Estimates, from a fitted model

ML-estimated unit-cell parameter c [Å]
K3Al6ClO10 (space group R3m) | 12.5
Sr2CuGe2O7 (space group P-42_1m) | 5.1